Estimates from a network trained on simulations for materials that may not exist

Compound  Symmetry  Case  Functional  Remark  (+/0) CTL above the VBM [eV]
Sr$_{3}$Si$_{2}$P$_{4}$  #162  $\mathrm{V_{P}}$  ML-DD-RSH-CAM  further charges may be stable  1.64